ML-r2SCAN+rVV10 predicts that glassy Hf0.73La0.17Al0.1O1.865 (remark: a learned potential made the glass) has an elastic modulus of 132 GPa.